Q: What does ML-r²SCAN give for the Pt₅Ga₃/InGaAs₂(110) metal-semiconductor junction?
A: The interface energy is 0.54 J/m².

Q: What does ML-r2SCAN+U and HSE06 give for YMoO3 (R3c)?
A: The static permittivity is 14.7.

Q: What does ML-HSE06 give for Rb₃KNb₄(PO₄)₈ (P1)?
A: The predicted band gap is 4.52 eV.

Q: What does ML-r²SCAN give for Ag₈BiAs₇Se₈S₈ (P6₃22)?
A: The bulk modulus is 42.4 GPa.

Task: estimate the ML-r2SCAN+rVV10 result for amorphous Si69Y31 oxynitride with 39% N (remark: a learned potential made the glass).
Answer: formation energy -2.47 eV/atom

Q: What does ML-r²SCAN give for the (1-11) surface of Dy₁₁Y₅O₂₄ (P1) (remark: 4f levels left out)?
A: The ionization potential is 5.37 eV.

Q: What does ML-r2SCAN+rVV10 give for AsSe (arsenic monoselenide) (C2/m)?
A: The energy of formation is -0.06 eV per atom.

Q: What does ML-r²SCAN give for La2Y7Cd21FeSi14 (Imm2)?
A: The resistivity at 300 K is 86 μΩ cm.

Task: estimate the ML-r²SCAN result for MgRu2O6 (P21/c).
Answer: predicted band gap 0.36 eV

Q: What does ML-HSE06 give for KTlS₃ (C2)?
A: The electronic permittivity is 5.04.

Q: What does an ML model of a learned potential give for a-As₂₃S₅₇Se₂₀?
A: The density is 2.99 g/cm³.

Q: What does ML-HSE06 + spin-orbit coupling give for an In₀.₁₈₇₅Al₀.₁₈₇₅Ga₀.₆₂₅As/InAlAs (37.5% In) heterostructure, (001) orientation, at the in-plane lattice constant of InAs₀.₄₃₇₅P₀.₅₆₂₅ (remark: this method failed a lab check)?
A: The hole barrier from the first layer into the second is 0.30 eV.